According to ML-r2SCAN meta-GGA, Al2InMn (P4/mmm, no. 123) has a B0 of 78 GPa.
According to ML-r2SCAN meta-GGA, MgNi8Sr3 (R3m, no. 160) has an enthalpy of formation of 0.03 eV per atom.
According to ML-r2SCAN meta-GGA, Cd3NbPd (Cm, no. 8) has a predicted energy gap of 0.00 eV.
At the ML-r²SCAN+rVV10 level, the (10-11) surface of Ni4Sb9Te3 (R3) shows an E_surf of 0.67 J/m^2.